Properties predicted by machine learning for known or invented materials (not calculations):

ML-r2SCAN run on LaAuAl (Imm2) finished: minimum Drude plasma frequency over polarization directions = 2.61 eV